Surrogate-model predictions

Task: estimate the ML-predicted HSE06 result for Sn on Hf's site next to interstitial H in monoclinic HfO2 in P21/c.
Answer: binding energy E_b for Sn(Hf)′′ + Hᵢ′ ⇌ (Sn(Hf)-Hᵢ)′′′ (energy cost of separating the pair) -0.14 eV